compound & symmetry & method & result \\
\hline
TaH$_4$V(TaH$_3$)O(PO$_4$) & P2$_1$ & ML-r2SCAN+U+rVV10 and HSE06 & electronic contribution to the dielectric constant 4.04 \\
Cs6Mg2Zn14Te22S3 & P4mm & ML-r2SCAN meta-GGA & clamped-ion permittivity ε$_∞$ computed with the r2SCAN functional 6.56 \\
Y$_7$RhO$_5$F$_{14}$ & C2 & ML-r2SCAN meta-GGA & clamped-ion permittivity ε$_∞$ computed with the r2SCAN functional 3.07 \\
Ho$_3$Mg$_2$Ta$_3$Cd$_4$O$_{18}$ & P2$_1$/c & ML-r2SCAN meta-GGA & electronic contribution to the dielectric constant 4.43 \\
lithium gallosilicate bromide sodalite (Li$_4$Ga$_3$Si$_3$O$_{12}$Br) & - & ML-HSE06 hybrid DFT & electronic contribution to the dielectric constant 2.49 \\
ScAl(BiO3)2 & R-3 & ML-r2SCAN meta-GGA & clamped-ion permittivity ε$_∞$ computed with the r2SCAN functional 5.85 \\
BiAuO2 & R-3m & ML-r2SCAN meta-GGA & electronic contribution to the dielectric constant 6.54 \\
LiCrSi$_2$O$_6$ pyroxene & C2/c & ML-HSE06 hybrid DFT & electronic contribution to the dielectric constant 3.13 \\
Cd$_2$SiTe$_3$Se$_3$ & P3$_1$ & ML-HSE06 hybrid DFT & electronic contribution to the dielectric constant 8.1 \\
Ga$_2$Ti$_2$O$_7$ & C2/c & ML-r2SCAN meta-GGA & electronic contribution to the dielectric constant 4.01 \\
dibromine trioxide (Br$_2$O$_3$) & C2/m & ML-r2SCAN meta-GGA & clamped-ion permittivity ε$_∞$ computed with the r2SCAN functional 4.36 \\
YAl$_4$RhF$_{18}$ & Cccm & ML-r2SCAN meta-GGA & electronic contribution to the dielectric constant 2.13 \\